Formula	Space group	Case	Functional	Remark	Result
Be2SiO4(210) surface	Pnma	-	ML-r²SCAN	-	ionization potential 7.82 eV
Ba2CaB6O12	P-4m2	neutral missing Ba atom, μ_Ba at the Ba-rich limit	ML-r²SCAN	-	defect formation energy 11.24 eV
Ca3Ho2O5Cl2	I4/mmm	(001) surface, from the bulk band edges	ML-HSE	4f levels left out	ionization potential 7.31 eV
ordered AlAs0.75P0.25	P-43m	-	ML-r²SCAN+rVV10	-	predicted band gap 1.72 eV
Sc2PO4(AsO4)	I-4m2	neutral missing P atom, μ_P at the P-rich limit	ML-r²SCAN	-	defect formation energy 12.98 eV
YBO3(100) [Cmcm]/MgAl2O4(111) [Fd-3m] junction	-	-	ML-r²SCAN+rVV10 with HSE06 band edges	-	valence offset (film less substrate) -0.33 eV
MgIn2SnAs4	I-42m	Ge on As's site	ML-HSE	further charges may be stable	transition level above valence band (0/-1) 0.33 eV
Sr5Al2As6(130) surface	Pbam	-	ML-r²SCAN+rVV10	-	surface energy 0.83 J/m²
In2CrF6	P2_1/c	-	ML-r²SCAN+U and HSE06	-	electronic permittivity 2.76
Sn-Ba-Mg-O glass (cation ratio Sn:Ba:Mg = 49:32:19)	-	-	ML-r²SCAN+rVV10	a learned potential made the glass	density 5.61 g/cm³
Hg2BeTe3	Cmc2_1	Nb replacing Hg	ML-r²SCAN+rVV10 with HSE06 band edges	further charges may be stable	transition level above valence band (0/-1) 1.21 eV
TiRu/Ge(100)	-	-	ML-r²SCAN with HSE06 band edges	this method failed a lab check	electron barrier 0.49 eV
Zr impurity in Mo at T = 750 K	-	-	ML-r²SCAN	-	free energy of segregation to grain boundaries -0.60 eV
Y(0001)/Ta2O5(100) interface	-	-	ML-r²SCAN+rVV10	this method failed a lab check	work of separation 2.89 J/m²
CsGdCr2O8	P-3m1	neutral missing O atom, μ_O at the O-rich limit	ML-r²SCAN	-	defect formation energy 3.82 eV
Ta2Ni/AlGaSb2(110)	-	-	ML-r²SCAN	-	interface energy 0.81 J/m²